Estimates from a network trained on simulations for real and hypothetical materials (not calculations).

[ML-r2SCAN+rVV10 shifted to the HSE06 gap] CsLi2Pb2I7 (space group P3): onset of direct absorption at 1 per μm = 3.2 eV
[ML-r2SCAN+rVV10 shifted to the HSE06 gap] Li3BiSe3 (space group R-3): onset of direct absorption at 1 per μm = 2.6 eV
[ML-r2SCAN+rVV10 shifted to the HSE06 gap] KBiGeS4 (space group P21/c): onset of direct absorption at 1 per μm = 2.9 eV
[ML-r2SCAN+rVV10 shifted to the HSE06 gap] EuErI4 (space group P2/m): onset of direct absorption at 1 per μm = 1.9 eV
[ML-r2SCAN+U+rVV10 shifted to the HSE06 gap] MoWAuF12 (space group P-1): onset of direct absorption at 1 per μm = 1.8 eV
[ML-r2SCAN+rVV10 shifted to the HSE06 gap] Li2La3AgBi6S15 (space group Cmc21): onset of direct absorption at 1 per μm = 2.1 eV
[ML-r2SCAN+U shifted to the HSE06 gap] Na4TiGa2N2O14 (space group Cm): onset of direct absorption at 1 per μm = 4.7 eV
[ML-r2SCAN shifted to the HSE06 gap] Sr3Ca3NbSbO11 (space group P1): onset of direct absorption at 1 per μm = 5.4 eV
[ML-r2SCAN+U shifted to the HSE06 gap] Ba2MnGa6O12 (space group R-3): onset of direct absorption at 1 per μm = 4.1 eV
[ML-r2SCAN+U shifted to the HSE06 gap] TiNb3O9 (space group Cc): onset of direct absorption at 1 per μm = 1.4 eV
[ML-r2SCAN shifted to the HSE06 gap] α-BaHf(PO4)2: onset of direct absorption at 1 per μm = 7.1 eV
[ML-r2SCAN+rVV10 shifted to the HSE06 gap] Cs2WSe4 (space group Pnma): onset of direct absorption at 1 per μm = 2.3 eV
[ML-r2SCAN+U shifted to the HSE06 gap] Hf2SnO2(PO4)2 (space group P21/c): onset of direct absorption at 1 per μm = 5.0 eV
[ML-r2SCAN+rVV10 shifted to the HSE06 gap] K8Pb3MgCl16 (space group C2/c): onset of direct absorption at 1 per μm = 5.0 eV
[ML-r2SCAN shifted to the HSE06 gap with spin–orbit coupling] SbCl2Br (space group C2/m): onset of direct absorption at 1 per μm = 3.5 eV
[ML-r2SCAN+rVV10 shifted to the HSE06 gap] CsPbPS4 (space group Pnma): onset of direct absorption at 1 per μm = 3.4 eV
[ML-r2SCAN shifted to the HSE06 gap] LiGaSiO4 (space group I-4): onset of direct absorption at 1 per μm = 6.6 eV
[ML-r2SCAN+rVV10 shifted to the HSE06 gap] Ba2EuTe3 (space group P-3m1): onset of direct absorption at 1 per μm = 1.7 eV
[ML-r2SCAN shifted to the HSE06 gap] KAgErF5 (space group P3112): onset of direct absorption at 1 per μm = 5.7 eV
[ML-r2SCAN shifted to the HSE06 gap] Cs2OsTe3O12 (space group R-3m): onset of direct absorption at 1 per μm = 2.1 eV
[ML-r2SCAN+rVV10 shifted to the HSE06 gap] In2GdCl4F2 (space group C2/m): onset of direct absorption at 1 per μm = 3.5 eV
[ML-r2SCAN shifted to the HSE06 gap] La4Yb2Pt2O9 (space group P1): onset of direct absorption at 1 per μm = 2.4 eV
[ML-r2SCAN shifted to the HSE06 gap] Tl3YP2O6 (space group P-3m1): onset of direct absorption at 1 per μm = 3.9 eV
[ML-r2SCAN+rVV10 shifted to the HSE06 gap] RbAgSrBr4 (space group P21/m): onset of direct absorption at 1 per μm = 4.4 eV
[ML-r2SCAN shifted to the HSE06 gap] HoBO3 (space group Pnma): onset of direct absorption at 1 per μm = 7.2 eV
[ML-r2SCAN+U shifted to the HSE06 gap] MgSc2(PO4)2F2 (space group P1): onset of direct absorption at 1 per μm = 6.9 eV
[ML-r2SCAN shifted to the HSE06 gap] zirconium pyrophosphate (space group P-1): onset of direct absorption at 1 per μm = 6.8 eV
[ML-r2SCAN shifted to the HSE06 gap] PbMnF5OBr3 (space group Pm): onset of direct absorption at 1 per μm = 1.6 eV
[ML-r2SCAN+rVV10 shifted to the HSE06 gap] Cs2LiInAs2 (space group Ibam): onset of direct absorption at 1 per μm = 1.8 eV
[ML-r2SCAN+rVV10 shifted to the HSE06 gap] CaPb2Br6 (space group R-3m): onset of direct absorption at 1 per μm = 4.0 eV
[ML-r2SCAN+rVV10 shifted to the HSE06 gap] C10H24CuN4O14 (space group P-1): onset of direct absorption at 1 per μm = 5.3 eV
[ML-r2SCAN+U shifted to the HSE06 gap] NaNiCrF6 (space group P321): onset of direct absorption at 1 per μm = 5.9 eV